Estimated by a model fitted to DFT

[ML-hybrid DFT (HSE06)] θ-Al₂O₃, (Na(Al) + Nb(Al)) complex: binding energy Eb for (Na(Al)-Nb(Al)) (q = -1) from Na(Al) (q = -2) + Nb(Al) (q = +1) (> 0 is attractive) = 1.21 eV
[ML-estimated hybrid DFT (HSE06)] cubic MgO [Fm-3m], (F(O) + Feᵢ) complex: binding energy Eb for neutral pair from neutral constituents (> 0 is attractive) = 0.56 eV
[ML-hybrid DFT (HSE06)] 3C-SiC, (Cl(C) + Se(C)) complex (remark: shallow levels aren't counted): (3+/2+) thermodynamic transition level above the valence band edge = 1.87 eV
[ML-hybrid DFT (HSE06)] wurtzite GaN, (Gaᵢ + Naᵢ) complex (remark: shallow levels aren't counted): (4+/2+) thermodynamic transition level above the valence band edge = 1.55 eV
[estimated hybrid DFT (HSE06)] orthorhombic HfO₂ [Pca2₁], (As(O) + V(O)) complex (remark: shallow levels aren't counted): acceptor ionization energy (0/-) = 4.35 eV
[ML-estimated hybrid DFT (HSE06)] beta-Si3N4 [P63/m], La on Si's site next to a vacancy of Si (remark: shallow levels aren't counted): (3-/4-) thermodynamic transition level above the valence band edge = 3.91 eV
[estimated hybrid DFT (HSE06)] β-Ga₂O₃, (In(Ga) + Li(Ga)) complex: binding energy Eb for (In(Ga)-Li(Ga)) (q = -2) from In(Ga) (q = 0) + Li(Ga) (q = -2) (> 0 is attractive) = 0.04 eV
[ML-hybrid DFT (HSE06)] diamond cubic Si [Fd-3m], interstitial O next to interstitial vanadium (V, which isn't a vacancy) (remark: shallow levels aren't counted): (2+/+) thermodynamic transition level above the valence band edge = 0.22 eV
[ML-hybrid DFT (HSE06)] monoclinic ordered Hf₀.₅Zr₀.₅O₂ [Pc], (Si(Hf) + Cᵢ) complex, ordered alloy structure (remark: shallow levels aren't counted): (2+/0) thermodynamic transition level above the valence band edge = 3.36 eV
[ML-estimated hybrid DFT (HSE06)] cubic In₂O₃, (B(In) + Ca(In)) complex: binding energy Eb for (B(In)-Ca(In)) (q = +2) from B(In) (q = +1) + Ca(In) (q = +1) (> 0 is attractive) = 0.7 eV
[surrogate hybrid DFT (HSE06)] diamond-cubic Ge [Fd-3m], (B(Ge) + Mnᵢ) complex (remark: shallow levels aren't counted): (+/0) thermodynamic transition level above the valence band edge = 0.47 eV